Calculated results with some random noise added

h-BN, vacant boron site next to aluminum replacing boron; approximate hybrid DFT (HSE06) (remark: Al_B–v_B(0) has rearranged away from the named sites; v_B can rearrange into a lower defect); complex binding energy (> 0 is attractive) for Al$_\text{B}^{0}$ + Va$_\text{B}^{0}$ → (Al$_\text{B}$-Va$_\text{B}$)$^{0}$ 2.81 eV
monoclinic ZrO2 (P21/c), La on Zr's site next to Y on Zr's site; approximate hybrid DFT (HSE06); complex binding energy (> 0 is attractive) for Fermi level in the middle of the gap 0.1 eV